A fitted model's guesses for known or invented materials (not first-principles results)

Formula & Space group & Theory & Estimated band gap [eV] \\
\hline
Hg6BiAs3P8 & I4/mmm & ML-r²SCAN+rVV10 & 0.00 \\
Y6AlZnAg4Pd6 & C2/m & ML-DFT (r2SCAN) & 0.00 \\
CaCdSi2P4 & C2 & ML-r²SCAN+rVV10 & 1.00 \\
SrCu2Pt3 & Cmcm & ML-DFT (r2SCAN) & 0.00 \\